Estimates, from a fitted model

# ML-estimated longitudinal sound velocity [km/s]; ML-estimated formation enthalpy [eV atom⁻¹]
orthorhombic K₂Cu₃Te₄ (Fddd): 2.91 -0.50
Ca₂Si₇: 7.1 -0.26
As₂Te: 3.52 -0.06
Cu₀.₇₆Ag₀.₂₄InTe₂: 3.44 -0.32
BaPS₆: 3.81 -0.9
Ba₀.₉₆Sr₀.₀₄: 2.17 -0.03
Fe3CaPO7 (P-6): 6.5 -2.3
KCa₆Mg₃C₂N₉: 6.6 -0.9
MnNbTe₃: 3.16 -0.54
CoBiSeSb: 3.70 -0.26
Ti₂AlSi₀.₁Rh₀.₉: 6.4 -0.68
MgMnN₂: 8.5 -0.78
ScFeW: 4.90 -0.12
I₅YO₄: 2.85 -1.2
Sm₂Mn₄ZnTe₈: 3.39 -0.9
K₈Zn₁₆.₃₃Cu₁.₆₇Sb₂₈: 3.40 -0.25